Values estimated by a neural network:

Zn<sub>0.375</sub>Cd<sub>0.625</sub>S/In<sub>0.125</sub>Al<sub>0.875</sub>P, coherently strained to (110)-oriented GaAs was studied in ML-HSE06 with spin–orbit coupling, where its estimated band gap E<sub>g</sub> of the first layer equals 2.40 eV.
Within ML-DFT-r2SCAN, tetragonal ScAl<sub>6</sub>C<sub>2</sub>IO<sub>15</sub> in #137 is found to have a highest phonon frequency ω<sub>max</sub> of 1445 cm-1.